Estimates, from a fitted model

Each compound, then its ML-estimated thermal conductivity [W/(cm K)]
KMo2O8Y (C2/c) | 0.0307
Rh0.85B0.15I3 (C2/m) | 0.0084
AsSbZr2 | 0.093
K0.2Tl0.8Cl | 0.00450
Nd2Se7Te2 | 0.0133
Si2Bi2O7 (C2/m) | 0.0226
Bi2Te0.02Se2.98 | 0.0119
GdZn0.7Pd0.3 | 0.108
Ba4Se6Si | 0.0078
Ag9CeSb2Se3Te6 | 0.00212
CaGd2O4 | 0.0195
Ba2As1.32Sb0.68S5 | 0.0070
AgPS2 | 0.0072
Cu3P7N | 0.0412
Ga2Mo (Fddd) | 0.117
LaNi8P5 (Pmmn) | 0.061
FeLuS | 0.0339
CaH4O6Se | 0.0137
PdSb4Si3 | 0.060
KGd0.8Bi0.2W2O8 | 0.0250
AgCsI2 | 0.00262
MoSe1.78Pt0.22 | 0.0321
BiI2NaO6 | 0.0083
As4Ga2Sr3 | 0.0151